amorphous Ge–B–Zr–O (23.1 at.% Ge, 6.5 at.% B, 4.8 at.% Zr and 65.6 at.% O)
functional: ML-r2SCAN meta-GGA
remark: a learned potential made the glass
ε(0): 6.83

amorphous Zr–Ca–O–N (25.3 at.% Zr, 16.9 at.% Ca, 38.1 at.% O and 19.6 at.% N)
functional: ML-r2SCAN meta-GGA
remark: a learned potential made the glass
ε(0): 21.0

amorphous GeSbTeSe (atomic ratio Ge:Sb:Te:Se = 16:26:16:42)
functional: ML-r2SCAN meta-GGA
remark: a learned potential made the glass
ε(0): 23.8

amorphous Si–Al–O (32.2 at.% Si, 1.3 at.% Al and 66.4 at.% O)
functional: ML-r2SCAN meta-GGA
remark: a learned potential made the glass
ε(0): 3.84

amorphous SiTeSe (atomic ratio Si:Te:Se = 25:13:62)
functional: ML-r2SCAN meta-GGA
remark: a learned potential made the glass
ε(0): 7.30

amorphous Zn–Si–Ga–O (25.1 at.% Zn, 12.7 at.% Si, 4.7 at.% Ga and 57.5 at.% O)
functional: ML-r2SCAN meta-GGA
remark: a learned potential made the glass
ε(0): 9.3

amorphous Sn–Ga–B–O (20.8 at.% Sn, 8.6 at.% Ga, 6.5 at.% B and 64.2 at.% O)
functional: ML-r2SCAN meta-GGA
remark: a learned potential made the glass
ε(0): 12.5

amorphous InGeTeSe (atomic ratio In:Ge:Te:Se = 13:37:30:20)
functional: ML-r2SCAN meta-GGA
remark: a learned potential made the glass
ε(0): 26.9

amorphous Si–B–O–N (30.6 at.% Si, 11.9 at.% B, 14.4 at.% O and 43.1 at.% N)
functional: ML-r2SCAN meta-GGA
remark: a learned potential made the glass
ε(0): 6.81

amorphous Si39H29N24C8 at 2.342 g/cm³
functional: ML-r2SCAN meta-GGA
remark: a learned potential made the glass
ε(0): 8.1

amorphous La–Pb–Hf–O (18.2 at.% La, 17.8 at.% Pb, 6.3 at.% Hf and 57.7 at.% O)
functional: ML-r2SCAN meta-GGA
remark: a learned potential made the glass
ε(0): 22.0

amorphous Al–Mg–Si–O (32.3 at.% Al, 6.5 at.% Mg, 2 at.% Si and 59.1 at.% O)
functional: ML-r2SCAN meta-GGA
remark: a learned potential made the glass
ε(0): 8.4

amorphous LaSiCN (atomic ratio La:Si:C:N = 14:55:14:17, density 2.537 g/cm³)
functional: ML-r2SCAN meta-GGA
remark: a learned potential made the glass
ε(0): 17.1

amorphous Sb16As10Ge12Se62
functional: ML-r2SCAN meta-GGA
remark: a learned potential made the glass
ε(0): 13.4

amorphous Si–B–Al–O–N (22.2 at.% Si, 11.5 at.% B, 5.9 at.% Al, 40.5 at.% O and 19.9 at.% N)
functional: ML-r2SCAN meta-GGA
remark: a learned potential made the glass
ε(0): 5.34

amorphous SnTeSe (atomic ratio Sn:Te:Se = 17:16:67)
functional: ML-r2SCAN meta-GGA
remark: a learned potential made the glass
ε(0): 14.4